Surrogate-model predictions

| compound | space group | case | method | result |
|---|---|---|---|---|
| rock-salt MgO | - | complex of substitutional Ca on the Mg sublattice and interstitial F | ML-estimated HSE06 | charge-neutral pair binding energy 0.43 eV |
| zinc-blende BAs | - | nearest-neighbour configuration of the F_As substitutional defect and H at an interstitial site | surrogate HSE06 | Fermi-level-dependent binding energy at the valence band's top 1.68 eV |
| C | Fd-3m | one Si atom in place of a host C atom and C at an interstitial site on neighbouring sites | ML-HSE06 | binding energy in the neutral charge state 1.21 eV |
| hexagonal La2O3 | - | Al on La's site next to interstitial La | ML-predicted HSE06 | binding energy (attraction positive) for Al_La(0) + La_i(+3) → Al_La–La_i(+3) 0.97 eV |
| monoclinic ZrO2 | P21/c | first-neighbour pair formed by the Ca-on-Zr substitution and a single Si atom replacing O | estimated HSE06 | charge-conserving binding energy for Ca_Zr(-2) + Si_O(+4) → Ca_Zr–Si_O(+2) 2.44 eV |
| bixbyite In2O3 | - | Ga_O-P_In pair | ML-HSE06 | binding energy of the pair in charge state +5 0.17 eV |
| monoclinic HfO2 | - | As substituting for Hf with C at a site normally held by O as its nearest neighbour | ML-HSE06 | Fermi-level-dependent binding energy at mid-gap 2.74 eV |
| β-Si3N4 | - | C_N-Cr_i pair | surrogate HSE06 | binding energy of the 0 complex 1.44 eV |
| wurtzite GaN | - | complex of substitutional S on the N sublattice and Ta at a Ga site | estimated HSE06 | binding energy (Fermi level at the conduction band's bottom) 0.35 eV |
| 2H-MoS2 | P63/mmc | B_Mo-V_Mo pair | ML-estimated HSE06 | binding energy (positive if they attract) (Fermi level at the conduction band's bottom) -0.28 eV |
| Hf0.5Zr0.5O2 in hafnia's polar orthorhombic form, with Hf and Zr in alternate (001) planes | - | single O vacancy directly beside Na at a site normally held by Zr | ML-estimated HSE06 | energy gain upon Na_Zr(-3) + v_O(0) → Na_Zr–v_O(-3) 0.22 eV |
| zinc-blende InP | - | Ca_In-Ni_i complex | ML-predicted HSE06 | binding energy (positive if they attract) (Ca_In(-1) + Ni_i(0) → Ca_In–Ni_i(-1)) 0.23 eV |
| alpha-Al2O3 | R-3c | nearest-neighbor pair of a vacancy on the aluminum site and the aluminum vacancy | ML-HSE06 | complex binding energy for total charge -3 0.58 eV |
| wurtzite ZnO | - | complex of a single Ni interstitial and one Ag atom in place of a host Zn atom at nearest-neighbour separation | ML-estimated HSE06 | binding energy when E_F lies at the valence band's top 0.26 eV |
| rutile GeO2 | - | Ag substituting for Ge paired with the In-on-Ge substitution at nearest-neighbour distance | ML-estimated HSE06 | energy gain upon Ag_Ge(+1) + In_Ge(0) → Ag_Ge–In_Ge(+1) 0.55 eV |
| silicon | - | Mo at a site normally held by Si as a nearest neighbour of In occupying one Si site | ML-predicted HSE06 | binding energy (positive if they attract) (In_Si(-1) + Mo_Si(+1) → In_Si–Mo_Si(0)) 0.9 eV |